Q: What does ML-r2SCAN+rVV10 give for a film of Rh(111) on Cu(110)?
A: The contact potential difference (CPD) is 0.7 eV.

Q: What does ML-r2SCAN shifted to the HSE06 gap + spin-orbit coupling give for As2CdN2Th2Zn (Pccm)?
A: The index of refraction n for 589 nm light is 4.0.